Approximate values from a learned model for possibly hypothetical materials:

thallium in copper at 750 K was studied in ML-r²SCAN, where its segregation free energy at grain boundaries (ΔF_seg) equals -0.73 eV.
Within ML-r²SCAN, a-Ca-Ti-Zr-Ni (25 at.% Ti, 24 at.% Zr and 4 at.% Ni, balance Ca) (remark: a learned potential made the glass) is found to have a formation energy E_f of 0.22 eV atom⁻¹.